Learned estimates of DFT results for materials that may not exist:

Pd₂O₃Cl₄ (C2/m) by ML-HSE06 -> estimated band-gap energy 0.8 eV
HfTe₂–single-layer BiOI interface by ML-r2SCAN+rVV10 with HSE06 band edges (remark: this method failed a lab check) -> electron injection barrier 0.0 eV
HgGaLaSe (P6₃mc) by ML-r2SCAN+rVV10 -> estimated band-gap energy 0.0 eV
Pu(HPO3)2 (I-4), (100) surface by ML-r2SCAN -> ionization potential (IP) 6.6 eV
Ti4GeV7 (I212121) by ML-r2SCAN -> αV/3 at 300 K 8 ppm/°C
Ag₆NbVTe₈ (P4̄2m), Nb vacancy defect, optimal growth conditions for forming the defect by ML-r2SCAN+rVV10 with HSE06 band edges (remark: further charges may be stable) -> ΔHf (EF = E_VBM + Eg/2) 1.9 eV
InAs–In₀.₃₇₅Ga₀.₆₂₅As heterointerface grown on InAs(001) by ML-HSE06 + spin-orbit coupling (remark: this method failed a lab check) -> ΔEv (InAs relative to In₀.₃₇₅Ga₀.₆₂₅As) -0.2 eV
Sc2CuGe (I4/mmm), (100) surface by ML-RPBE -> ΔE_H (RPBE) -0.9 eV
Ca₂Sn₃Sb₂O₁₃ (P1̄), (001) slab by ML-r2SCAN -> ionization potential (IP) 6.2 eV
C₃Sb₅As (P1̄) by ML-r2SCAN -> ΔEf 0.0 eV per atom
Cs₂ZrBr₄Cl₂ (P6̄m2) by ML-r2SCAN+rVV10 -> average electron effective mass 2.6 m0
FeZr on an amorphous Al₂O₃ substrate, with 7 interfacial O atoms per nm² by ML-r2SCAN (remark: a learned potential made the glass; this method failed a lab check) -> effective work function 3.8 eV
amorphous Si85Sr9Y6 oxide by ML-r2SCAN (remark: a learned potential made the glass) -> estimated band gap including tail states 4.6 eV
hexagonal Pd₂Si(112̄1) contact on cubic CaF₂(110) by ML-r2SCAN+rVV10 with HSE06 band edges (remark: this method failed a lab check) -> electron injection barrier 4.1 eV
SrAlAsSe (Pca21) by ML-HSE06 -> estimated band-gap energy 2.3 eV
NaAsS₂ (P1̄) by ML-r2SCAN and r2SCAN+rVV10 -> ε∞ 5.5